Estimated by a model fitted to DFT

Formula  Method  Remark  Work of separation W_sep [J/m^2]
Pm-3m LaPd3(110) on Pm-3m BaSnO3(110)  ML-estimated r2SCAN+rVV10  this method failed a lab check: work of separation  2.51